# Values estimated by a neural network (not first-principles results)

Crystal  Symmetry  System  Theory  Remark  Result
Co7Si2Ni7Ge2  R-3m  -  ML-r²SCAN, quasi-harmonic to first order  -  direction-averaged linear expansion coefficient αL(300 K) computed with the r2SCAN functional 12.0 ppm/°C
Al5Si  Cmmm  -  ML-r2SCAN meta-GGA  -  Drude plasma energy ħΩ_p 9.91 eV
Hf5Pb2N3  P63/m  -  ML-r2SCAN meta-GGA  -  bulk modulus 136 GPa
Cs2PbGe  I41/a  -  ML-HSE06 hybrid DFT  -  estimated bandgap energy 1.15 eV
InxAl1−xAs (x = 0.6875)/In0.4375Al0.0625Ga0.5As heterojunction (substrate: In0.75Al0.25As(110))  -  -  ML-HSE06+SOC  this method failed a lab check  conduction band offset (In0.4375Al0.0625Ga0.5As relative to In0.6875Al0.3125As) -0.30 eV
fcc In  -  dilute-limit Ag incorporation  ML-r2SCAN meta-GGA  -  dissolution energy from the elemental solute 0.23 eV
PrMg(100) [Pm-3m]/Cu2CdGeSe4(001) [I-42m]  -  -  ML-r²SCAN+rVV10  this method failed a lab check  separation work 3.14 J m-2
Rb10Mg3Zn2S10  Ibam  -  ML-r²SCAN+rVV10  -  formation enthalpy -1.41 eV per atom